Neural-network predictions.

With ML-r2SCAN, we obtain for PrS₈W₆ in R-3, #148 an elastic modulus c12 of 63 GPa.
Calculations on SrBe2Cr2Si3O15 in P1 with ML-r2SCAN yield a high-frequency edge of the phonon DOS of 1186 cm⁻¹.